A fitted model's guesses for materials that may not exist (not first-principles results)

| formula | space group | functional | imaginary part of the dielectric constant due to interband transitions at 1.5 eV |
|---|---|---|---|
| LaPdIn2 | P21/m | ML-r2SCAN | 25.0 |